Surrogate-model predictions (not first-principles results):

At the ML-hybrid DFT (HSE06) level, MgMnAu₂Se₈ in P-43m, no. 215 shows an estimated energy band gap of 0.00 eV.

According to ML-hybrid DFT (HSE06), Ca₄Y₃SO₈ in Cc, no. 9 has an estimated energy band gap of 3.02 eV.

According to ML-hybrid DFT (HSE06), In₄Ge₄NO₂F₂₇ in Pm, no. 6 has an estimated energy band gap of 3.88 eV.

At the ML-hybrid DFT (HSE06) level, TiRu₈Sn₂ in Immm, no. 71 shows an estimated energy band gap of 0.00 eV.

At the ML-hybrid DFT (HSE06) level, Sr₃Ce₂TiN₆ in C2/m, no. 12 shows an estimated energy band gap of 1.90 eV.

At the ML-hybrid DFT (HSE06) level, SrPdF in I4₁md, no. 109 shows an estimated energy band gap of 0.00 eV.

According to ML-hybrid DFT (HSE06), RbNbO₂ in Pma2, no. 28 has an estimated energy band gap of 1.46 eV.

At the ML-hybrid DFT (HSE06) level, MgRhIrS₄ in Imma, no. 74 shows an estimated energy band gap of 1.96 eV.

At the ML-evGW0 level, Li₆InN₃ in I422, no. 97 shows an estimated energy band gap of 2.95 eV.

At the ML-hybrid DFT (HSE06) level, Mn₂VSbO₆ in P2₁/c, no. 14 shows an estimated energy band gap of 2.95 eV.

According to ML-hybrid DFT (HSE06), IrS₂ICl in P2₁/c, no. 14 has an estimated energy band gap of 1.61 eV.

According to ML-hybrid DFT (HSE06), SrAgScSe₃ in P2₁/m, no. 11 has an estimated energy band gap of 1.38 eV.

According to ML-hybrid DFT (HSE06), Na₄AgF₅ in R-3m, no. 166 has an estimated energy band gap of 4.05 eV.

According to ML-hybrid DFT (HSE06), Mn2Co3SiAs3S18 in Amm2 has an estimated energy band gap of 1.27 eV.

At the ML-hybrid DFT (HSE06) level, Bi₂(WO₃)₃ in P2₁/c, no. 14 shows an estimated energy band gap of 0.32 eV.

According to ML-hybrid DFT (HSE06), Co₂TeO₆ in P4₂/mnm, no. 136 has an estimated energy band gap of 2.83 eV.